# ML estimates for known or invented materials

Compound & Space group & System & Method & Remark & Result \\
\hline
cubic Y$_{3}$Al$_{5}$O$_{12}$ (110) on rhombohedral InF$_{3}$ (10-14) & - & - & ML-r2SCAN+rVV10 with HSE06 band edges & - & valence band offset ΔE$_{v}$ (positive if lower in InF$_{3}$) 2.64 eV \\
GaN$_{7}$O$_{2}$RaSi$_{5}$ & P1, #1 & - & ML-r2SCAN & - & static ε$_{r}$ 11.4 \\
Al2Zn9In3Ag10 & C2/m & - & ML-r2SCAN & - & shear modulus 25.5 GPa \\
BiOI & Pnma & - & ML-r2SCAN and r2SCAN+rVV10 & - & static ε$_{r}$ 38.0 \\
Ba0.5Pb0.5TiO3/Y0.5Bi0.5Sc0.75Lu0.25O3 on AgNbO3(001) & - & - & an ML model of a dielectric-dependent hybrid + SOC & this method failed a lab check & conduction band offset ΔE$_{c}$ (positive if lower in Ba$_{0.5}$Pb$_{0.5}$TiO$_{3}$) 1.84 eV \\
trigonal PtTe$_{2}$ (0001)/monoclinic LuNbO$_{4}$ (010) stack & - & - & ML-r2SCAN+rVV10 & this method failed a lab check & work of separation (WoS) 0.35 J/m2 \\
cesium calcium niobium oxide Cs$_{3}$Ca$_{2}$NbO$_{6}$ & C2/m, #12 & - & ML-r2SCAN & - & compression modulus 78 GPa \\
Al0.625Ga0.375As/Al0.375Ga0.625P on Al0.5Ga0.5P(001) & - & - & ML-HSE06 + SOC & this method failed a lab check & valence band offset ΔE$_{v}$ (positive if lower in Al$_{0.375}$Ga$_{0.625}$P) 0.57 eV \\
BaCuGe2O6 & C2/c & - & ML-r2SCAN and HSE06 & - & static ε$_{r}$ 9.2 \\
Cu2SnIn & P63/mmc & - & ML-r2SCAN+rVV10 & - & shear modulus 38.7 GPa \\
silver rhodium silicide Ag$_{6}$RhSi & P-6m2, #187 & (20-21) face & ML-r2SCAN & - & surface energy 0.98 J/m2 \\
Ta$_{2}$O$_{5}$-GeO$_{2}$-Nb$_{2}$O$_{5}$-TiO$_{2}$ glass (molar ratio 50.8:28.6:7.9:12.7) & - & - & ML-r2SCAN+rVV10 & a learned potential made the glass & tensile modulus 85 GPa \\
strontium niobium vanadium oxide SrNbVO$_{6}$ & P4/mmm, #123 & - & ML-r2SCAN+U & - & shear modulus 73 GPa \\
La$_{3}$In in contact with AlN (0001) & - & - & ML-r2SCAN with HSE06 band edges & this method failed a lab check & electron barrier height 2.36 eV \\
strontium manganese chromium fluoride Sr$_{2}$Mn$_{2}$Cr$_{2}$F$_{13}$ & Cc, #9 & - & ML-HSE06 & - & estimated band gap 4.21 eV \\
Au$_{3}$BiN$_{20}$O$_{56}$(010) surface & P-1, #2 & - & ML-r2SCAN+rVV10 & - & surface energy 0.21 J/m2 \\
indium titanium nitride InTi$_{4}$N$_{3}$ & P6$_{3}$/mmc, #194 & (10-10) face & ML-r2SCAN & - & surface energy 1.81 J/m2 \\
scandium niobium oxide ScNbO$_{4}$ & P2/c, #13 & C$_\text{O}$ center, under the most favorable growth conditions for the defect & ML-r2SCAN with HSE06 band edges & further charges may be stable & formation energy with the Fermi level at midgap 3.13 eV \\
magnesium beryllium oxide Mg$_{2}$BeO$_{3}$ & Pmn2$_{1}$, #31 & (010) face & ML-r2SCAN+U & - & ionisation energy 5.75 eV \\
LaOCl (001) (matlockite structure)–Ca (001) interface & - & - & ML-r2SCAN+rVV10 & this method failed a lab check & interfacial cleavage energy 0.37 J/m2 \\
Zr5Si3 & P63/mcm & (0001) surface & an ML model of the study of adsorption in HSE06 (starting from r2SCAN's structures) & - & DFT-HSE06 adsorption energy of atomic oxygen -3.50 eV \\
strontium magnesium germanide Sr$_{4}$MgGe$_{3}$ & P4/mmm, #123 & - & ML-r2SCAN & - & compression modulus 35.8 GPa \\
orthorhombic RuAs$_{2}$ (010) on cubic ZnS (110) & - & - & ML-r2SCAN+rVV10 with HSE06 band edges & - & valence band offset ΔE$_{v}$ (positive if lower in ZnS) 0.77 eV \\
LaZn$_{4}$ in contact with 3C-SiC (001) & - & - & ML-r2SCAN with HSE06 band edges & this method failed a lab check & electron barrier height 0.48 eV \\
HBO2 & R-3m & - & ML-r2SCAN+U & - & shear modulus 40.0 GPa \\
AlCo$_{4}$FeNiSi & P4/mmm, #123 & - & ML-r2SCAN & - & compression modulus 214 GPa \\
amorphous SiO2/HfO2 with an oxide layer of 50% Po and 50% Zr & - & - & ML-r2SCAN & a learned potential made the glass; this method failed a lab check; the HfO2 is largely crystalline & Vth change -0.679 V \\
Al4Tl5BiB2O18 & Pmmn & - & ML-r2SCAN & - & compression modulus 170 GPa \\
Y-Ni-Ga compound Y$_{2}$Ni$_{16}$Ga & R3m, #160 & - & ML-r2SCAN & - & formation energy -0.22 eV per atom \\
niobium vanadium nitride Nb$_{2}$VN$_{5}$ & Cmcm, #63 & (130) face & ML-r2SCAN & - & surface energy 1.01 J/m2 \\
Li2SnTeSe4 & I-4 & - & ML-r2SCAN & - & static ε$_{r}$ 14.0 \\
amorphous Zr41Bi40Al19 oxide & - & - & ML-r2SCAN & a learned potential made the glass & static relative permittivity ε$_{r}$ 22.2 \\